Ag8Ca3SrO8 in Pnma, orthorhombic by ML-r²SCAN → r2SCAN gap without the coupling 1.55 eV
Ba2SrAlO4F in P1 by ML-r²SCAN → r2SCAN gap without the coupling 4.82 eV
C11H14ClNOSe in P2_1, monoclinic by ML-r²SCAN → r2SCAN gap without the coupling 3.00 eV
ZrYCl7 in P2_1, monoclinic by ML-r²SCAN → r2SCAN gap without the coupling 3.89 eV